Estimates, from a fitted model

# ML-estimated energy gap [eV]; ML-estimated Debye temperature [K]; ML-estimated thermal conductivity [W/mK]
Y$_{3}$Si$_{5}$N$_{9}$Ge$_{0.02}$O$_{0.98}$: 3.99, 671, 6.9
Y$_{1.12}$In$_{0.88}$O$_{3}$: 3.82, 448, 8.5
Cu2ZnGeS3Te: 1.77, 296, 2.21
GeSb: 0.63, 218, 17.5
SmCu3Sc4O12: 1.34, 530, 3.37
Sr$_{4}$V$_{2}$Se$_{6}$O$_{20.85}$S$_{0.15}$: 2.81, 319, 1.40
Cs$_{3}$Bi$_{1.8}$Sb$_{0.2}$Br$_{9}$: 2.56, 122, 0.232
Cd$_{0.9}$Co$_{0.1}$Cl$_{2}$: 4.49, 188, 1.13
Ba$_{1.2}$Sr$_{0.8}$V$_{2}$O$_{7}$: 3.10, 317, 1.59
CsLaCdSe$_{3}$: 2.74, 154, 0.73
rhombohedral Ag$_{0.92}$Au$_{0.08}$CrSe$_{2}$ (R3m, No. 160): 0.52, 174, 0.473
TiSO: 1.18, 435, 4.63
Gd$_{12}$ZnH$_{10}$O$_{24}$: 5.34, 360, 1.85
LiY(Te$_{2}$O$_{5}$)$_{2}$: 3.96, 284, 1.17
Zn$_{2}$NF: 3.28, 374, 6.3
SrEu$_{2}$Ti$_{3}$O$_{10}$: 2.63, 512, 2.16
AgCsGa$_{1.4}$In$_{0.6}$S$_{4}$: 2.62, 207, 0.55
In$_{7}$FeSb$_{8}$: 0.28, 197, 3.45
hexagonal MgTe$_{0.8}$Se$_{0.2}$ (P6$_{3}$mc, No. 186): 3.37, 206, 3.53
Cs$_{3}$PMo$_{3}$O$_{13}$: 3.12, 232, 1.16
Ba$_{0.02}$Ga$_{0.95}$Sb$_{0.98}$Te$_{0.05}$: 0.70, 258, 9.4
Zn$_{1.1}$Ga$_{1.62}$Sc$_{0.18}$Ge$_{0.1}$O$_{4}$: 4.50, 534, 6.0
Zn$_{0.34}$Mn$_{0.66}$Ga$_{2}$Se$_{4}$: 2.46, 236, 1.98
Cs3Sb1.9Bi0.1Cl9: 2.89, 150, 0.365